Compound; Space group; Case; Functional; Remark; Result
Hf0.48Pb0.27Bi0.25OxNy glass (N/(N+O) = 0.14); -; -; ML-r²SCAN+rVV10; a learned potential made the glass; density ρ 8.81 g/cm3
orthorhombic RuTi7O16(110) surface; Immm; -; ML-r2SCAN; -; ionization potential 6.31 eV
CoRh5Ir6; Immm; neutral Ir vacancy, Ir-rich; ML-r2SCAN; -; formation energy 1.77 eV
orthorhombic IrBa4; Cmmm; -; ML-r2SCAN; -; formation enthalpy -0.17 eV atom⁻¹
Rb2Ce3Tl2VS8; P2; -; ML-r²SCAN+rVV10; -; effective hole mass 15.1 m_0
rhombohedral CuV4MnTaO14(0001) surface; R3; from the bulk band edges; ML-r²SCAN+U; -; ionization potential 5.87 eV
cubic Ir2Na; Fd-3m; -; ML-r²SCAN, quasi-harmonic to first order; -; r²SCAN orientation-averaged coefficient of linear thermal expansion at 300 K 11.2 10⁻⁶/K
orthorhombic AlTi4Sb7; Pmm2; -; ML-r2SCAN; -; G-modulus 57 GPa
Ge42Se21Si16Te21 glass; -; -; ML-r²SCAN+rVV10; a learned potential made the glass; energy of formation ΔEf 0.00 eV atom⁻¹
BiPO4(10-10) contacted by NiGe(101); -; -; ML-r²SCAN+rVV10 with HSE06 band edges; this method failed a lab check; electron Schottky barrier 1.82 eV
cubic MgSe2; Pa-3; bromine atom occupying a selenium lattice site; ML-HSE06; further charges may be stable; acceptor ionization energy (0/−) 1.40 eV
S44Si49Te7 glass; -; -; ML-r²SCAN+D3; a learned potential made the glass; per-atom formation energy -0.36 eV atom⁻¹
Ge(111) contacted by Nb3Os; -; -; ML-r²SCAN with HSE06 band edges; this method failed a lab check; electron Schottky barrier 0.51 eV
tetragonal ordered Sr0.5Ca0.5LiP; I4mm; -; ML-HSE06; -; predicted Eg 1.69 eV
cubic UNi16Si7O32; P-43m; -; ML-r²SCAN+U; -; G-modulus 85 GPa
rhombohedral Sc9LuGd2; R-3m; -; ML-r2SCAN; -; predicted Eg 0.00 eV